Approximate values from a learned model (not first-principles results)

Q: What does ML-r²SCAN give for RhInMg₂O₆ in No. 14?
A: The maximum phonon gap width Δω_max is 20 cm-1.

Q: What does ML-r²SCAN give for TiCrAgS₄ in No. 10?
A: The maximum phonon gap width Δω_max is 0 cm-1.

Task: estimate the ML-r²SCAN result for LaBa₂SbO₆ in No. 225.
Answer: maximum phonon gap width Δω_max 126 cm-1

Q: What does ML-r²SCAN give for Yb₄Ra₃O₉ in No. 6?
A: The maximum phonon gap width Δω_max is 26 cm-1.

Task: estimate the ML-r²SCAN result for CdGeN2 in P1.
Answer: maximum phonon gap width Δω_max 90 cm-1

Q: What does ML-r²SCAN give for Al₄Mg₇Ge₄P₁₄ in No. 1?
A: The maximum phonon gap width Δω_max is 3 cm-1.

Task: estimate the ML-r²SCAN+rVV10 result for CaIF in No. 129.
Answer: maximum phonon gap width Δω_max 22 cm-1

Task: estimate the ML-r²SCAN result for Ca₂NH in No. 166.
Answer: maximum phonon gap width Δω_max 58 cm-1

Q: What does ML-r²SCAN give for MgGa₄Cu₃B₂Au₂ in No. 71?
A: The maximum phonon gap width Δω_max is 226 cm-1.

Q: What does ML-r²SCAN give for MnSrSiO₅ in No. 15?
A: The maximum phonon gap width Δω_max is 91 cm-1.

Task: estimate the ML-r²SCAN result for Mg6Co8Ni8Ge7 in P3.
Answer: maximum phonon gap width Δω_max 6 cm-1

Task: estimate the ML-r²SCAN result for AgCuMg₂O₂F₁₂ in No. 42.
Answer: maximum phonon gap width Δω_max 657 cm-1